Predictions of a model fitted to DFT for known or invented materials (not first-principles results):

ML-r2SCAN+rVV10 run on Ba₂BrP₇ (P2₁/m) finished: modulus of elasticity in shear = 17 GPa